Machine-learning estimates, not calculations

* Pm-3m SrHg(110) on Pm-3m Ti3AlN(100): ML-estimated r2SCAN+rVV10 work of separation 1.7 J m⁻²
* P4/nmm SrHBr (001) on R3m InSe (0001): ML-estimated r2SCAN+rVV10 work of separation 0.17 J m⁻²